formula & space group & case & method & remark & result \\
\hline
CaTa2Ru3 & P-3m1 & - & ML-r²SCAN & - & elastic shear modulus 93 GPa \\
Cs3VO3S(11-1) slab & P2_1/m & - & ML-r²SCAN & - & IP 3.9 eV \\
Au3Si & Pm-3m & (221) surface & ML-r²SCAN & - & electron work function 4.9 eV \\
GeSiON2 & P2_1 & calculated at 300 K & ML-r²SCAN & - & isotopically pure κ_ph 52 W/mK \\
In0.1875Al0.3125Ga0.5As/AlP0.875As0.125 heterojunction, pseudomorphic on GaAs(001) & - & - & ML-HSE06 + spin-orbit coupling & this method failed a lab check & E_c(AlAs0.125P0.875) - E_c(In0.1875Al0.3125Ga0.5As) -0.4 eV \\
SrPtCuGa & I4mm & - & ML-r²SCAN & - & unscreened plasma frequency 5.2 eV \\
YMgGa4 & P6/mmm & - & ML-r²SCAN & - & ΔH_f -0.4 eV atom⁻¹ \\
Fe(110) on BaF2(111) (fluorite structure) & - & - & ML-r2SCAN+rVV10 with HSE06 band edges & - & n-type barrier height 2.9 eV \\
Ba4AgSe3 & Pmmm & - & ML-HSE06 & - & estimated band-gap energy 0.0 eV \\
ordered Cs2GeSe1.8S1.2 & C2/m & neutral selenium vacancy, in the selenium-rich limit & ML-r²SCAN & - & formation energy 1.2 eV \\
Li2PdO2 & Immm & F on O's site & ML-r2SCAN with HSE06 band edges & further charges may be stable & acceptor ionization energy (0/−) 2.3 eV \\
K2CsNpO6 & I4/mmm & - & ML-r²SCAN & - & hole effective mass m_p* 5 m_e \\
GaAs0.6875Sb0.3125/Si0.78125Ge0.21875 on GaAs(110) & - & - & ML-HSE06 + spin-orbit coupling & this method failed a lab check & E_v(GaAs0.6875Sb0.3125) - E_v(Si0.78125Ge0.21875) 0.4 eV \\
Zr2CoAs(20-1) slab & P2_1/m & - & ML-r²SCAN & - & electron work function 3.6 eV \\
amorphous Co53Al31B16 oxynitride with 7% N & - & - & ML-r2SCAN with HSE06's shift & a learned potential made the glass; this method failed a lab check & estimated Tauc gap 4.2 eV \\
BiGaTe & Cm & substitutional bromine on the tellurium site & ML-HSE06 & further charges may be stable & (+/0) CTL above the VBM 1.2 eV \\